Estimated by a model fitted to DFT

Pm-3m ScPt(110)/P6<sub>3</sub>/mmc PtSb(10-10) was studied in estimated r²SCAN+rVV10, where its interfacial work of separation equals 2.2 J/m2.